# Output of a DFT surrogate (not simulated directly)

1. triclinic AsCaF7 [P-1, triclinic]: ML-DFT (r2SCAN) CBM effective mass 1.05 m0
2. cubic B6Mg4O12Se [I-43m, cubic]: ML-DFT (r2SCAN) CBM effective mass 0.49 m0
3. rhombohedral CaFe2In2O24Sn6 [R3, rhombohedral]: ML-r2SCAN+U CBM effective mass 11.0 m0
4. Tc2Ge3 [P-4c2]: ML-DFT (r2SCAN) CBM effective mass 1.75 m0
5. CaAgInSe3 [Cm]: ML-r2SCAN+rVV10 CBM effective mass 0.201 m0
6. monoclinic F4K2OSe [P2_1/c, monoclinic]: ML-r2SCAN+rVV10 CBM effective mass 4.7 m0
7. RbZnGaAs2 [Pnma], carriers: electrons: ML-HSE06 with spin-orbit coupling where it matters, over all directions CBM effective mass 0.146 m0
8. trigonal Mg2S5Tl2 [P-3m1, trigonal]: ML-r2SCAN+rVV10 CBM effective mass 0.238 m0
9. tetragonal H6KMg2Rb [P4/mmm, tetragonal]: ML-DFT (r2SCAN) CBM effective mass 0.38 m0
10. cubic CoTeY [F-43m, cubic]: ML-DFT (r2SCAN) CBM effective mass 1.30 m0
11. orthorhombic Ba2O7Ta2 [Cmc2_1, orthorhombic]: ML-DFT (r2SCAN) CBM effective mass 1.10 m0
12. orthorhombic AgBiF2S [Cmcm, orthorhombic]: ML-DFT (r2SCAN) CBM effective mass 0.51 m0
13. monoclinic CuS2Sb [Cc, monoclinic]: ML-DFT (r2SCAN) CBM effective mass 0.60 m0
14. hexagonal CdGa6Mg2O12 [P6_3/mmc, hexagonal]: ML-DFT (r2SCAN) CBM effective mass 0.28 m0
15. K4Mn(PO4)2 [C2/m]: ML-DFT (r2SCAN) CBM effective mass 0.55 m0
16. monoclinic La2O15S4 [P2_1/c, monoclinic]: ML-DFT (r2SCAN) CBM effective mass 40 m0